Estimated by a model fitted to DFT

crystal	space group	system	theory	result
baddeleyite-type HfO2	-	Be incorporated on the Hf sublattice neighboring La incorporated on the Hf sublattice	ML-hybrid DFT (HSE06)	binding energy (positive if they attract) (Be_Hf(-2) + La_Hf(-1) → Be_Hf–La_Hf(-3)) 0.28 eV
diamond cubic Si	Fd-3m	Al on Si's site next to Cr on Si's site	ML-estimated hybrid DFT (HSE06)	binding energy (positive if they attract) (Al_Si(-1) + Cr_Si(+2) → Al_Si–Cr_Si(+1)) 1.23 eV
A-La2O3	-	Sb incorporated on the La sublattice neighboring Y incorporated on the La sublattice	ML-predicted hybrid DFT (HSE06)	binding energy (positive if they attract) (between neutral defects) 0.14 eV
AlAs	-	Ga incorporated on the Al sublattice neighboring Ga incorporated on the Al sublattice	ML-hybrid DFT (HSE06)	binding energy (positive if they attract) (Ga_Al(0) + Ga_Al(0) → Ga_Al–Ga_Al(0)) 0.01 eV
wurtzite GaN	P63mc	Mg on Ga's site next to interstitial H	ML-hybrid DFT (HSE06)	binding energy (positive if they attract) (Fermi level at the valence band's top) 0.98 eV
diamond-cubic Ge	Fd-3m	interstitial Cr next to interstitial Na	surrogate hybrid DFT (HSE06)	binding energy (positive if they attract) (Cr_i(0) + Na_i(+1) → Cr_i–Na_i(+1)) 0.37 eV
bixbyite In2O3	-	Be incorporated on the In sublattice neighboring Li incorporated on the In sublattice	ML-hybrid DFT (HSE06)	binding energy (positive if they attract) (Be_In(+1) + Li_In(0) → Be_In–Li_In(+1)) 1.4 eV
h-BN	P63/mmc	N on B's site next to Zn on B's site	ML-predicted hybrid DFT (HSE06)	binding energy (positive if they attract) (N_B(0) + Zn_B(-1) → N_B–Zn_B(-1)) 0.64 eV
3C-SiC	F-43m	Ga incorporated on the Si sublattice neighboring Nb incorporated on the C sublattice	estimated hybrid DFT (HSE06)	binding energy (positive if they attract) (Ga_Si(-1) + Nb_C(+1) → Ga_Si–Nb_C(0)) 0.79 eV
molybdenite (MoS2)	P63/mmc	Sc incorporated on the Mo sublattice neighboring Zr incorporated on the Mo sublattice	surrogate hybrid DFT (HSE06)	binding energy (positive if they attract) (Fermi level at the conduction band's bottom) -1.58 eV
monoclinic ZrO2	-	Ga incorporated on the Zr sublattice neighboring I incorporated on the O sublattice	surrogate hybrid DFT (HSE06)	binding energy (positive if they attract) (Ga_Zr(0) + I_O(+2) → Ga_Zr–I_O(+2)) 2.16 eV
AlN	-	Hf incorporated on the Al sublattice neighboring a Ni interstitial	ML-hybrid DFT (HSE06)	binding energy (positive if they attract) (Fermi level at the conduction band's bottom) 1.03 eV
zircon-type HfSiO4	-	N interstitial neighboring a Ni interstitial	ML-hybrid DFT (HSE06)	binding energy (positive if they attract) (N_i(+1) + Ni_i(+1) → N_i–Ni_i(+2)) 0.73 eV
CuAu-I ordered InGaAs2	-	Ge incorporated on the In sublattice neighboring Te incorporated on the As sublattice, long-range-ordered alloy	ML-hybrid DFT (HSE06)	binding energy (positive if they attract) (Ge_In(+1) + Te_As(+1) → Ge_In–Te_As(+2)) -0.44 eV
monoclinic HfZrO4	Pc	K incorporated on the Hf sublattice neighboring Ti incorporated on the Hf sublattice, long-range-ordered alloy	ML-hybrid DFT (HSE06)	binding energy (positive if they attract) (K_Hf(0) + Ti_Hf(0) → K_Hf–Ti_Hf(0)) 0.83 eV
GaSb	-	Fe incorporated on the Ga sublattice neighboring Zn incorporated on the Ga sublattice	ML-hybrid DFT (HSE06)	binding energy (positive if they attract) (between neutral defects) 0.02 eV
2H-WS2	-	Sn incorporated on the W sublattice neighboring Ti incorporated on the W sublattice	ML-predicted hybrid DFT (HSE06)	binding energy (positive if they attract) (Sn_W(0) + Ti_W(0) → Sn_W–Ti_W(0)) 0.05 eV
MgO	-	Na incorporated on the Mg sublattice neighboring Sb incorporated on the Mg sublattice	ML-predicted hybrid DFT (HSE06)	binding energy (positive if they attract) (Na_Mg(-1) + Sb_Mg(+2) → Na_Mg–Sb_Mg(+1)) 0.83 eV
α-quartz GeO2	P3121	C on Ge's site next to interstitial H	ML-estimated hybrid DFT (HSE06)	binding energy (positive if they attract) (C_Ge(0) + H_i(+1) → C_Ge–H_i(+1)) 1.13 eV
α-Al2O3	R-3c	W on Al's site next to interstitial Cr	ML-estimated hybrid DFT (HSE06)	binding energy (positive if they attract) (Fermi level at the conduction band's bottom) 1.54 eV
rhombohedral LaAlO3	-	B incorporated on the Al sublattice neighboring Sb incorporated on the Al sublattice	estimated hybrid DFT (HSE06)	binding energy (positive if they attract) (B_Al(+1) + Sb_Al(+2) → B_Al–Sb_Al(+3)) -0.01 eV
Si2N2O	Cmc21	Mg on Si's site next to Y on Si's site	estimated hybrid DFT (HSE06)	binding energy (positive if they attract) (Fermi level at the valence band's top) 0.88 eV
ZnO	-	Ge incorporated on the Zn sublattice neighboring Na incorporated on the Zn sublattice	ML-hybrid DFT (HSE06)	binding energy (positive if they attract) (Ge_Zn(+2) + Na_Zn(-1) → Ge_Zn–Na_Zn(+1)) 1.11 eV
α-quartz SiO2	P3221	Hf incorporated on the Si sublattice neighboring a N interstitial	ML-hybrid DFT (HSE06)	binding energy (positive if they attract) (Hf_Si(0) + N_i(+1) → Hf_Si–N_i(+1)) 0.46 eV